According to ML-r2SCAN, La2Ir2In (C2/c) has a modulus of rigidity of 27.1 GPa.

According to ML-r2SCAN, CrNi6Sn (P4/mmm) has a modulus of rigidity of 89 GPa.